# Neural-network predictions for materials that may not exist

| formula | functional | remark | Schottky barrier to the conduction band [eV] |
|---|---|---|---|
| Ta3B2(100) [P4/mbm] on top of BaBiO3(010) [C2/m] | ML-r2SCAN+rVV10 with HSE06 band edges | this method failed a lab check | -0.3 |
| ThSe(100) [Fm-3m] on top of BaS3(100) [P-421m] | ML-r2SCAN+rVV10 with HSE06 band edges | this method failed a lab check | 0.8 |
| Fm-3m Th(100) on P63mc AlN(0001)A, fit 2 | ML-r2SCAN+rVV10 with HSE06 band edges | this method failed a lab check | 2.7 |
| TiN(100) [Fm-3m] on top of BiPO4(0001) [P3121] | ML-r2SCAN+rVV10 with HSE06 band edges | this method failed a lab check | 1.7 |
| FeNi3(110) [Pm-3m] on top of AlN(0001)B [P63mc], fit 3 | ML-r2SCAN+rVV10 with HSE06 band edges | this method failed a lab check | 2.8 |
| LaZn(110) [Pm-3m] on top of ZnSb2O6(100) [P42/mnm] | ML-r2SCAN+rVV10 with HSE06 band edges | this method failed a lab check | -0.6 |
| TaN(10-10) [P-6m2] on top of Rb2Te(110) [Fm-3m] | ML-r2SCAN+rVV10 with HSE06 band edges | this method failed a lab check | 1.4 |
| Ag(110) [Fm-3m] on top of InS(100) [Pnnm] | ML-r2SCAN+rVV10 with HSE06 band edges | this method failed a lab check | 0.1 |
| AuZn(111) [Pm-3m] on top of TiPtGe(110) [F-43m] | ML-r2SCAN+rVV10 with HSE06 band edges | this method failed a lab check | 1.0 |
| Pm-3m SrTl(110) on I-42d ZnSiAs2(100) | ML-r2SCAN+rVV10 with HSE06 band edges | this method failed a lab check | 1.0 |
| Pm-3m Ba3SnO(100) on P4/nmm PbBrF(001) | ML-r2SCAN+rVV10 with HSE06 band edges | this method failed a lab check | 0.1 |
| P63/mmc WB2(10-12) on C2/c Nb2O5(100) | ML-r2SCAN+rVV10 with HSE06 band edges | this method failed a lab check | 0.5 |